Surrogate-model predictions for materials that may not exist

FrRb2ZrBi3Te8 (P3m1) by ML-r2SCAN+rVV10 -> mean electron mass 0.47 m_e
Ti2SnO6 (P-31m), Al-for-Ti substitution (Al(Ti)) by an ML model of the study of a defect (r2SCAN, against HSE06's band edges) (remark: further charges may be stable) -> defect's formation energy in mid-gap, under the growth that favours it 0.58 eV
a-SiNH (atomic ratio Si:N:H = 85:7:8, 2.211 g/cc) by ML-r2SCAN+rVV10 (remark: a learned potential made the glass) -> formation energy 0.15 eV/atom
NaYIrO4(001) surface (Amm2) by ML-RPBE -> adsorption energy of H by RPBE -0.38 eV
Cu(100)/1L WSSe (Se side down) junction by ML-r2SCAN+rVV10 with HSE06 band edges (remark: this method failed a lab check) -> electron barrier 0.86 eV
La3NiC4 (C2/m) by ML-DFT (r2SCAN) (remark: without LO-TO splitting) -> top optical phonon 1461 cm-1
La3InTe6 (Cmc21), Te-on-In antisite (Te(In)), at the defect's most favorable μ limit by ML-r2SCAN+rVV10 with HSE06 band edges (remark: further charges may be stable) -> formation energy with Fermi level in mid gap 0.99 eV
VPt3/O-terminated diamond(100) by ML-r2SCAN with HSE06 band edges (remark: this method failed a lab check) -> electron barrier 3.16 eV
ZrMn2Ga5 (I4/mmm) by ML-DFT (r2SCAN) -> bulk modulus 98 GPa
Na12V2Pt4O3 (Pmma) by ML-DFT (r2SCAN) -> shear modulus 19.2 GPa
YAl7N8 (Cm), Hf-for-Y substitution (Hf(Y)) by ML-hybrid DFT (HSE06) (remark: further charges may be stable) -> transition level above valence band (+1/0) 4.30 eV
Be6ZnC2N2(0001) surface (R-3m), from the bulk band edges by ML-hybrid DFT (HSE06) -> ionization energy 4.10 eV